Within ML-DFT (r2SCAN), CoTa4Si (space group Cmme, no. 67) is found to have a shear elastic modulus of 126 GPa.